Source of all values: a machine-learned model estimating the named method's output, not calculations or measurements. Some random noise has been added.

For a system consisting of the copper(111)/lithium fluoride (110) junction incorporating carbon at a dose of 7.2e14 cm^-2 (remark: not checked against measurements), the ML-predicted r2SCAN relaxed adhesion energy (work per area to split the interface, minimized over which surface keeps the impurity) is 0.1 J/m^2.
Within the ML-predicted r2SCAN approximation, the relaxed film-substrate work of separation for the copper(001)/zirconium nitride (001) boundary decorated with zirconium at 10.7 atoms per nm² (remark: not checked against measurements) takes the value 3.09 J/m^2.
Density functional theory with ML-predicted r2SCAN+rVV10 puts the work of separation (relaxed, with the impurity staying on whichever surface gives the lower energy) for the iridium(111)-on-α-silicon nitride-type silicon nitride (0001) interface carrying boron at a dose of 1.9e14 cm^-2 (remark: this method failed its lab check) at about 2.2 J/m^2.
[ML-predicted r2SCAN] The work of separation (relaxed, with the impurity staying on whichever surface gives the lower energy) for a film of palladium(111) on tetragonal zirconia-type zirconia(001) with 5.2 atoms of chlorine per square nanometre at the interface (remark: not checked against measurements) is about 0.17 J/m^2.
ML-predicted r2SCAN+rVV10 | iridium(001) on yttrium oxide (110) with chromium at a dose of 5.1e14 cm^-2 where the two meet (remark: this method failed a lab check: a work of adhesion's change between two substrates) | impurity-modified work of separation | about 2.5 J/m^2
With exchange and correlation described by ML-predicted r2SCAN, the relaxed work of separation (cost per unit area of detaching the film, with the impurity on the more favourable face) for niobium(110) deposited over boron at 0.77 monolayer coverage on dimolybdenum carbide (111) (remark: not checked against measurements) is 4.2 J/m^2.
